Surrogate-model predictions

compound & method & remark & W$_{sep}$ [J/m²] \\
\hline
orthorhombic LaOS (110) covered by tetragonal NbPd$_{3}$ (101) & ML-predicted r2SCAN+rVV10 & this method failed a lab check: work of separation & 2.52 \\